| Formula | Space group | System | Theory | Remark | Result |
|---|---|---|---|---|---|
| CuCa2InS4 | I-42m | (101) surface, from the bulk band edges | ML-DFT-HSE06 | - | ionization potential (IP) 5.34 eV |
| alpha-magnesium sesquicarbide | - | cobalt replacing carbon, in the growth that favours it most | ML-r2SCAN with HSE06 band edges | further charges may be stable | formation energy with the Fermi level at midgap 3.05 eV |
| Na5CrO4N | Cmc21 | - | ML-DFT-r2SCAN | - | εs 7.4 |
| Sc–Si–Al–Ti–O glass (13.3 at.% Sc, 12.2 at.% Si, 8.9 at.% Al, 2.6 at.% Ti and 63 at.% O) | - | - | ML-DFT-HSE06 | a learned potential made the glass | predicted band gap including tail states 4.88 eV |